Neural-network predictions for materials that may not exist (not calculations):

Formula	Space group	Theory	Mean linear thermal expansion coefficient at room temperature from r2SCAN [ppm/°C]
Ti3Ga2W4O21	#62	ML-r²SCAN, quasi-harmonic to first order	3.9